Estimated by a model fitted to DFT

Q: What does estimated HSE06 give for a nearest-neighbor Sn_Hf–H_i pair in monoclinic hafnia (space group P21/c)?
A: The pairing energy (Sn_Hf[0] + H_i[+] -> (Sn_Hf–H_i)[+], > 0 is attractive) is 0.1 eV.

Q: What does estimated HSE06 give for a nearest-neighbor Cl_i–Li_i pair in silicon?
A: The pairing energy (neutral pair from neutral constituents, > 0 is attractive) is 0.68 eV.